The following values are all machine-learning estimates of the named functional's results, rather than calculations or measurements. Some random noise has been added.

This section concerns an interstitial Zr atom held at the dopant-decorated vacancy Sn2V in α-germanium (remark: all defects neutral), whose incremental interstitial binding energy in ML-HSE06 hybrid DFT is about 2.19 eV.
The short answer is that the ML-r2SCAN+rVV10 impurity-modified work of separation for Sr (001) on ZrC (001) with 1.2e15 Zr atoms per square centimetre where the two meet (remark: this method has passed no lab check, and failed one on pairs that react) is 1.4 J m-2.
Note on a substitutional S atom at the buried interface of ZrGe₂-covered Si (001) (remark: an idealized interface): interfacial segregation energy with ML-r2SCAN meta-GGA is about -2.4 eV.
With ML-HSE06 hybrid DFT, the trapping energy (energy released when the neutral cluster binds one more neutral interstitial) for a vacancy whose nearest neighbours include one Ga in diamond cubic elemental silicon after capturing an interstitial Co atom is 3.7 eV.
What does ML-HSE06 hybrid DFT give for the association energy (energy released on pairing) for neutral pair from neutral constituents of a H–Al defect pair (H_Si–Al_i) in zinc blende SiGe (chemically ordered alloy)? 4.43 eV.
When an interface between ZrSi₂ and SiGe (110) containing interstitial Pd (remark: an idealized interface) is treated with ML-r2SCAN meta-GGA, the dopant segregation energy (positive if the dopant prefers the semiconductor interior to every interface site) is about -2.22 eV.
[ML-HSE06 hybrid DFT] The binding energy Eb (neutral pair from neutral constituents, energy cost of separating the pair) for the Mg_Ge–Ta_Si center in zinc-blende SiGe (F4̄3m, #216, ordered alloy) is about 2.9 eV.
Note that the ML-r2SCAN meta-GGA relaxed separation work (lower of the values for leaving the impurity on the film or on the substrate) for the Re (0001)/rutile-type TiO₂ (101) junction incorporating 1.2e15 atoms/cm² of F (remark: not checked against measurements) is about 0.67 J m-2.
If ML-r2SCAN meta-GGA is used for Cr at an interstitial site at the interface between In and Si (111) (remark: an idealized interface), the resulting interface segregation energy is -0.7 eV.
The table lists the ML-r2SCAN meta-GGA segregation energy (negative when the best interface site is more stable than a site inside the semiconductor) for Te substituting for Si at the junction of CoSi₂ and Si (110) (remark: an idealized interface) as -1.67 eV.
The interfacial dopant segregation energy that ML-r2SCAN meta-GGA assigns to one Ti atom in an interstitial position where Pd₅B₂ (relaxed from COD 1525620) meets Si (111) (remark: an idealized interface) is -1.9 eV.
In the case of Zr at the Si position next to Se at the Ge position in zinc-blende Si0.5Ge0.5 (ordered alloy structure), the binding energy (positive if they attract) (between neutral defects) from ML-HSE06 hybrid DFT is 1.6 eV.
The ML-HSE06 hybrid DFT binding energy of the complex for neutral pair from neutral constituents (positive = bound) for C on a lattice site paired with Ta on a lattice site in diamond-cubic germanium (Fd-3m) is 1.43 eV.
In the case of an arsenic–nitrogen defect pair (As_{O}–N_{O}) in o-hafnium oxide (Pca2_1, #29), the pairing energy (positive = bound) for neutral defects from ML-HSE06 hybrid DFT is 1.5 eV.
For a system consisting of a film of Ta (110) on YAlO₃ (100) with H at 13.1 atoms per nm² at the interface (remark: this method failed a lab check: a work of adhesion's change between two substrates), the ML-r2SCAN+rVV10 relaxed work of separation (impurity left on the energetically preferred surface) is 1.0 J m-2.
The complex binding energy for neutral pair from neutral constituents (energy cost of separating the pair) obtained with ML-HSE06 hybrid DFT for Co$_{i}$–Sb$_{Ge}$ in α-Ge is 0.21 eV.
Density functional theory with ML-HSE06 hybrid DFT puts the pairing energy for neutral defects (isolated defects minus complex) for a pair made of a La substitutional on Zr and Zn at an interstitial site (La_Zr–Zn_i) in HfZrO4 (HZO) (Pc, an ordered alloy) at 5.0 eV.
Based on ML-HSE06 hybrid DFT, the binding energy Eb for neutral pair from neutral constituents (> 0 is attractive) for the (F_O + Br_O) complex in cubic cuprous oxide (Cu₂O) (No. 224) is estimated at 1.5 eV.
